Estimates, from a fitted model

# ML-estimated enthalpy of formation [eV per atom]; ML-estimated Debye characteristic temperature [K]
Sn3Lu: -0.46 181
AlIO: -2.20 240
CsZnF3 (cesium trifluorozincate) (#62): -2.86 257
Y3Na5S7: -1.95 333
HgKCl3: -1.40 156
TbSCl: -2.48 249
NaAs: -0.40 242
TmBr3 (thulium tribromide): -2.16 139
SnY: -0.87 281
H4CuAsO5F: -1.24 390
CoHO: -0.92 508
SnEuS3: -1.32 252
Cs3NaEuYCl9: -2.52 185
Au3Ga2: -0.18 179
Pt2Sb: -0.36 201
Li2MoO3 (lithium molybdate(IV)): -2.24 623
Li4Ho: 0.03 207
Fe2HgPb3Se6O22: -1.08 255
Tb2Hf2Al8Sn5: -0.46 315
ZrCaB2O6: -3.24 589
CuCsSe: -0.83 162
EuI3 (europium triiodide): -1.50 116
LaAl0.47Ni4.53 (#191): -0.32 370
La(CuSe)2: -1.08 244